Q: What does ML-r²SCAN give for ErPt2 on Ga2AsP(001)?
A: The interface energy is 0.4 J/m².

Task: estimate the ML-r²SCAN result for Ni2In on 3C-SiC(001).
Answer: interface energy 0.9 J/m²

Q: What does ML-r²SCAN give for Be on SiGe(110)?
A: The interface energy is 1.7 J/m².

Q: What does ML-r²SCAN give for BAs(001) covered by TaNi3?
A: The interface energy is 1.2 J/m².

Task: estimate the ML-r²SCAN result for Ge(110) covered by ScPt3.
Answer: interface energy 0.3 J/m²

Task: estimate the ML-r²SCAN result for diamond(100) covered by ZrGe.
Answer: interface energy 3.3 J/m²

Q: What does ML-r²SCAN give for Cd2SeTe(001) covered by PtGa2?
A: The interface energy is 0.7 J/m².

Q: What does ML-r²SCAN give for Si(110) covered by Sc5Si3, with interfacial Y?
A: The interface energy is 0.2 J/m².